All results below come from a machine-learned surrogate that estimates what the named method would give; none is a calculation or measurement. Some random noise has been added.

Note that the estimated r²SCAN relaxed film-substrate work of separation for ruthenium(0001) deposited over F at a coverage of 3/4 ML on magnesium oxide (110) (remark: not checked against measurements) is 1.4 J/m^2.
Here the relaxed work of adhesion for an overlayer of lead(111) on B-terminated zirconium diboride (0001) with an amount of S equivalent to 0.29 ML at the buried interface (remark: this method has passed no lab check, and failed one on pairs that react) is given by estimated r2SCAN+rVV10 as about 1.8 J/m^2.
For interstitial Co next to interstitial Zr in diamond cubic Si (Fd-3m), the estimated HSE binding energy (positive if they attract) (between neutral defects) is 1.5 eV.
Estimated association energy (neutral defects, positive if bound) for the gallium-magnesium pair (Ga(Ge)–Mg(Ge)) in zinc-blende Si0.5Ge0.5 (an ordered alloy) (estimated HSE): 0.9 eV.
Method: estimated HSE; property: E_bind (neutral defects, energy cost of separating the pair); structure: interstitial Ag next to interstitial Sc in zinc-blende ZnS (F-43m); value: about 1.3 eV.
Note that the estimated r²SCAN work of separation (relaxed, with the impurity staying on whichever surface gives the lower energy) for the silver(001)/polar orthorhombic hafnia-structured hafnium oxide (210) interface after the addition of Cr at 1/3 monolayer coverage (remark: not checked against measurements) is about 1.04 J/m^2.
The estimated r²SCAN segregation energy (minimum dopant energy over interface sites minus its energy within the semiconductor) for the Te-on-Si substitution at the plane of contact between amorphous Ti₀.₈B₀.₂O₁.₆₃N₀.₁₈ and SiGe(001) (remark: an idealized interface; a learned potential made the glass) is about -0.71 eV.
In this work, the interface segregation energy (referenced to the dopant inside the semiconductor, negative if the best interface site attracts it) for the Ag_i defect at the interface of ScNi₅ (relaxed from COD 1523295) on SiGe(110) (remark: an idealized interface) at the estimated r²SCAN level is about -2.1 eV.
What does estimated HSE give for the pairing energy (neutral pair from neutral constituents, isolated defects minus complex) of the Br_Si-N_i complex in diamond cubic silicon (Fd-3m)? 1.7 eV.
Estimated r2SCAN+rVV10 | the indium(101)/vanadium nitride (001) boundary decorated with C at an areal density of 12.7 nm^-2 (remark: this method has passed no lab check, and failed one on pairs that react) | work of adhesion (energy per area to part the interface into relaxed surfaces, leaving the impurity where the energy is lower) | about 0.4 J/m^2
Checked the estimated HSE complex binding energy (neutral defects, positive means attraction) for Ni substituting for Si complexed with a H interstitial defect in zinc-blende carborundum and got 2.9 eV.
When a single F interstitial located at the silicon(111)/Gd₅Si₃ boundary (remark: an idealized interface) is treated with estimated r²SCAN, the segregation energy per atom (most stable interface position minus a position inside the semiconductor) is -4.00 eV.
Turning to the indium(101)/C-terminated ditungsten carbide (110) interface after the addition of N at 13.8 atoms per nm² (remark: not checked against measurements), the estimated r²SCAN relaxed work of separation (cost per unit area of detaching the film, with the impurity on the more favourable face) amounts to about 0.67 J/m^2.
Checked the estimated HSE E_b for neutral pair from neutral constituents (energy released on pairing) for H(O)-Ni(Al) in theta-Al2O3 and got 1.7 eV.
For a system consisting of the lithium-scandium pair (Li(W)–Sc(W)) in 2H-tungsten(IV) sulfide (P6₃/mmc), the estimated HSE binding energy (positive if they attract) (between neutral defects) is 0.7 eV.
For the Ga–B complex (Ga_{Zn}–Bᵢ) in ZnSe, the binding energy E_b for neutral pair from neutral constituents (positive = bound) expected from estimated HSE is about 1.4 eV.
